Estimates, from a fitted model

ML-estimated specific resistance [μΩ·cm]
CeMn2AsN: 329
NaYbFe₄As₄: 248
CaHg0.4Mg0.6Sn: 76
ZrTlSi (Pnma): 68
AlB₄Ho: 21.6
Gd2Cr8Se: 109
Ag₄As₃: 78
EuBi2Pd2: 60
Sm0.04Y0.96: 80
TaCoSi (Pnma): 166
Sr3Hg6P2Au: 87
Mg0.94Cd0.06SnTm: 67
YbOs₄Sb₁₂ (Im3̄): 259
K₀.₂₅Na₀.₇₅Bi₂ (Fd3̄m): 45.7
IrO3: 50
YbNi₀.₈Co₀.₂Si₃ (Cmmm): 55